Approximate values: calculated results with some random noise added.

In the case of diffusion of the Zn_Cd-Vac_Cd complex in CdTe (F4̄3m, zinc-blende, doubly negative), the migration barrier for 3D percolation from approximate DFT-HSE06 is about 1.5 eV.
Estimated E(solute at interface) − E(solute in bulk GaAs) for interfacial As-site P in the In₀.₂₅Ga₀.₇₅As/GaAs(001) heterostructure (1.56×10¹⁴ cm⁻²) (approximate DFT-HSE06): 0.0 eV.
Q: What is the approximate DFT-HSE06 binding energy of the complex (neutral defects, positive if bound) for the Be_Si–B_C center in 4H-SiC (remark: B_C–Be_Si can rearrange into a lower defect)? A: 1.49 eV.
Within approximate DFT-r2SCAN, the E(solute at interface) − E(solute in bulk Si₀.₂₅Ge₀.₇₅) for Pb in place of Ge or Si at the interface of Ge on Si0.25Ge0.75(001) (0.79×10¹⁴ per cm²) (remark: the alloy is an ordered stand-in) comes to 0.05 eV.
Approximate dielectric-dependent hybrid+SOC barrier height for holes going from β-Ga₂O₃ to β-Al₀.₇₅In₀.₂₅GaO₃ for the junction between β-Ga₂O₃ and β-AlₓIn₁₋ₓGaO₃ (x = 0.75), (2̄01) orientation, at the in-plane lattice constant of β-Ga₂O₃ (remark: this method failed a lab check: barrier for holes): about 0.00 eV.
According to approximate r2SCAN+rVV10, the work of separation for anti-ThCr2Si2-type La₂BiO₂(103) on top of tetragonal MgF₂(100) (remark: this method failed a lab check: work of separation) equals 0.88 J m⁻².
For the Mg_Zr–Al_Zr center in m-ZrO₂ (remark: the host may rearrange around Al_Zr–Mg_Zr(-1)), the metastable ε(2−/−) − Ev expected from approximate DFT-r2SCAN is about 1.4 eV.
For the metastable ε(0/+) − Ev for N on O's site next to Y on Hf's site in monoclinic HfO2 (P21/c) (remark: the host may rearrange around N_O–Y_Hf(+1)), the approximate DFT-r2SCAN value is about 1.62 eV.
